Estimates, from a fitted model

For each compound: ML-estimated specific resistance [μΩ cm]; ML-estimated thermal conductivity [W/(m K)]
Ni₅Si₃C is 67 14
CoTe₁.₅₆O₀.₂₁ is 117 6.3
Ba₂Y(NiO₂)₄ is 126 3.1
palladium iron arsenide PdFe₄As₁₂ is 212 5.0
LaFe₂B₂N is 103 10
cerium platinum oxide Ce₃Pt₂₃O₁₁ is 71 10
NdAl4Si2Au is 44.1 20
titanium carbide TiC₂ is 42.1 43
intermetallic CrBi₂ is 145 5.4
calcium iridium germanide Ca₃Ir₄Ge₁₃ is 194 5.5
copper silicide Cu₂Si is 10.8 71
samarium chromium molybdenum germanide SmCr₀.₈₅₁₆Mo₀.₀₅₄₄Ge₃ is 152 2.6
Ce₃Si₆Ru₆Pb₄Au₂ is 108 4.1
intermetallic TlZnPd is 22.3 34
AsRu₂ (F-43m, #216) is 165 6.2
Ta₄AsTe₈ is 314 1.3